KH3 in Cmcm was studied in ML-r²SCAN + spin-orbit coupling, where its conduction spin splitting coefficient α equals 0.0000 eV Å.
Within ML-HSE06+D3, BaTl4PbS9 in R3m, rhombohedral is found to have a predicted least direct gap of 0.83 eV.
Within ML-DFT (r2SCAN), ZrTi6Au6 in P6/mmm is found to have a hydrostatic bulk modulus of 145 GPa.
Ra3MgTiWO9 in P63mc was studied in ML-DFT (r2SCAN), where its largest shear thickness coupling k2 equals 0.4 %.
Y8GeSi3S4 in R-3m was studied in ML-r²SCAN+rVV10, where its resistivity times mean free path equals 57.8 ×10⁻¹⁶ Ω m².
NaAc3Sr2O9 in P321, trigonal was studied in ML-r²SCAN+U shifted to the HSE06 gap, where its predicted onset above band gap equals 0.244 eV.
Within ML-r²SCAN+rVV10, ordered ZnTe0.5S0.5 in R-3m, rhombohedral (remark: probably metallic, and in good metals electrons carry most of the heat) is found to have a minimum lattice thermal conductivity of 0.595 W/(m K).
Within ML-r²SCAN+U, Sc2Be2FeSi2O10 in P21/c, monoclinic (at 300 kelvin) is found to have a lattice thermal diffusivity of 3.21 mm²/s.
Within ML-r²SCAN shifted to the HSE06 gap, Ca3C3Br2 in Cmcm, orthorhombic is found to have a refractive index at long wavelengths of 2.21.
Within ML-DFT (r2SCAN), EuCuIO6 in P1, triclinic is found to have a predicted least direct gap of 0.20 eV.
PdPtGa2 in P21 was studied in ML-DFT (r2SCAN), where its least unscreened plasma energy over polarisations equals 3.55 eV.
Within ML-DFT (r2SCAN), EuCu4Be8 in I4/mmm, tetragonal is found to have a density of 5.62 g/cm³.